Q: What does ML-DFT (r2SCAN) give for the (110) BiCoN₃Ta₃ surface (Fmmm)?
A: The E_vac − E_F is 3.91 eV.

Task: estimate the ML-r2SCAN+rVV10 with HSE06 band edges result for Fm-3m Cu(110) on Amm2 KNbO3(010) (remark: this method failed a lab check).
Answer: Schottky barrier height for electrons -0.15 eV

Q: What does ML-DFT (r2SCAN) give for a Hf₃W gate on amorphous HfO₂ (remark: a learned potential made the glass; this method failed a lab check)?
A: The effective metal work function is 3.49 eV.

Q: What does ML-r2SCAN+D4 give for FeGa₂ (P-3m1)?
A: The enthalpy of formation is 0.02 eV/atom.

Q: What does ML-DFT (r2SCAN) give for Y3Si5 on GaSb(110)?
A: The interfacial energy γ is 0.10 J/m2.

Task: estimate the ML-r2SCAN+rVV10 with HSE06 band edges result for the TiO₂(101) (anatase structure)/Os(0001) interface.
Answer: Schottky barrier height for electrons 0.32 eV

Q: What does ML-HSE06 with spin–orbit coupling give for MgS0.4375Te0.5625/In0.4375Ga0.5625As0.9375P0.0625 on InAs(110) (remark: this method failed a lab check)?
A: The conduction-band offset (In₀.₄₃₇₅Ga₀.₅₆₂₅As₀.₉₃₇₅P₀.₀₆₂₅ minus MgS₀.₄₃₇₅Te₀.₅₆₂₅) is -1.55 eV.

Task: estimate the ML-DFT (r2SCAN) result for Y3Zn (Pm-3m).
Answer: B_0 48.1 GPa

Q: What does ML-DFT (r2SCAN) give for Al5B6PdRhO20 (P3)?
A: The enthalpy of formation is -2.51 eV/atom.

Q: What does ML-hybrid DFT (HSE06) give for ZrC2O5 (Pc) (remark: without LO-TO splitting)?
A: The highest phonon wavenumber at q = 0 (without LO–TO splitting) is 1728 1/cm.

Task: estimate the ML-r2SCAN+rVV10 result for MgNa₂S₄Si (C2/c).
Answer: enthalpy of formation -1.29 eV/atom

Q: What does ML-DFT (r2SCAN) give for Li₂O₈W₂Zn (P-1) (temp. 300 K)?
A: The isotopically pure lattice thermal conductivity is 3.8 W m⁻¹ K⁻¹.